However they are worded, all statements below give machine-learned estimates of the named method's results, not calculations or measurements. Some random noise has been added.

For reference, the estimated r2SCAN segregation energy (energy change on moving the dopant from inside the semiconductor to its most stable interface site) for interstitial Fe in the interfacial region of TaB2 (AlB2 type)/Si(001) (remark: an idealized interface) is -3.11 eV.
Entry for interstitial Mn at the interface of V on SiGe(110) (remark: an idealized interface): estimated r2SCAN bulk-to-interface transfer energy (dopant energy at the best interface site minus that in the semiconductor) = -2.7 eV.
Estimated r2SCAN best-site segregation energy (interface minus semiconductor interior) for Mg on the Ge sublattice where Lu3Si5 meets Ge(110) (remark: an idealized interface): about -1.8 eV.
For an extra B atom between lattice sites at the plane of contact between Rh and Ge(110) (remark: an idealized interface), the dopant segregation energy (best interface site relative to the semiconductor interior, negative if the interface is preferred) at the estimated r2SCAN level of theory is -3.40 eV.
For one Ta atom in an interstitial position in the interfacial region of Y/Si(111) (remark: an idealized interface), the estimated r2SCAN segregation energy (minimum dopant energy over interface sites minus its energy within the semiconductor) is -1.0 eV.
The entry for an interstitial Cl atom placed at the amorphous SiO2-on-Si(001) interface (remark: an idealized interface; a learned potential made the glass) records the estimated r2SCAN segregation energy (dopant energy at the best interface site minus that inside the semiconductor) as -2.85 eV.
Within the estimated r2SCAN approximation, the segregation energy (dopant energy at the best interface site minus that inside the semiconductor) for an extra Au atom between lattice sites at the interface of TiB on Si(110) (remark: an idealized interface) takes the value -2.49 eV.
Property: bulk-to-interface segregation energy; system: Te on the Si sublattice at the interface of V4As3 on Si(111) (remark: an idealized interface); estimated r2SCAN value: -2.14 eV.
We report the estimated r2SCAN segregation energy per atom (most stable interface position minus a position inside the semiconductor) for the S interstitial sitting between the ZrSi2 (C49) film and the Ge(110) surface (remark: an idealized interface) as -3.4 eV.
Note on one Be atom in place of a host Si atom at an interface site in the YIn3/Si(001) stack (remark: an idealized interface): segregation energy (minimum dopant energy over interface sites minus its energy within the semiconductor) with estimated r2SCAN is -1.71 eV.
If estimated r2SCAN is used for an extra O atom between lattice sites at the plane of contact between Zr2Rh and Ge(111) (remark: an idealized interface), the resulting bulk-to-interface transfer energy (dopant energy at the best interface site minus that in the semiconductor) is about -2.41 eV.
If estimated r2SCAN is used for interstitial S at the interface between amorphous Ta0.6Si0.4O2.3 and Si(001) (remark: an idealized interface; a learned potential made the glass), the resulting segregation energy (final minus initial energy as the dopant leaves the semiconductor interior for the best interface site) is -1.9 eV.
The short answer is that the estimated r2SCAN interfacial dopant segregation energy for an interface between NbGe2 (CrSi2 type) and Ge(110) containing a single Be atom replacing Ge (remark: an idealized interface) is -0.6 eV.
Note that the estimated r2SCAN segregation energy (negative when the best interface site is more stable than a site inside the semiconductor) for one H atom in an interstitial position sitting between the Na (bcc) film and the Si(001) surface (remark: an idealized interface) is -1.38 eV.
